Machine-learning estimates, not calculations

polar orthorhombic HfO2, Lu-on-Hf substitution as a nearest neighbour of one O atom in an interstitial position by ML-predicted HSE06 => complex binding energy for total charge -1 0.28 eV
LaAlO3 (R-3c), Ge atom at an interstitial site in charge state +4, rhombohedral by surrogate HSE06 => migration energy 1.93 eV
rutile TiO2, C_Ti-Be_i pair by surrogate HSE06 (remark: shallow levels aren't counted) => transition level above valence band (+3/+2) 0.33 eV
Si2N2O (Cmc21), C at an O site next to a Ca_Si substitution by ML-HSE06 (remark: shallow levels aren't counted) => position of the +2/+1 level above the VBM 1.08 eV
litharge-type SnO, S on the O site paired with a O vacancy with charge +2 by ML-HSE06 => long-range migration barrier 1.52 eV
zinc-blende GaSb, Hf at a site normally held by Ga adjacent to an empty Sb lattice site by ML-predicted HSE06 => binding energy for Hf_Ga(+1) + v_Sb(+1) → Hf_Ga–v_Sb(+2) 0.24 eV
4H-SiC, first-neighbour pair formed by the Co interstitial and O at a site normally held by C by ML-predicted HSE06 => binding energy in the neutral charge state 1.46 eV
zinc-blende GaAs (F-43m), P_As-Te_As complex by surrogate HSE06 => defect-pair binding energy for P_As(0) + Te_As(+1) → P_As–Te_As(+1) 0.01 eV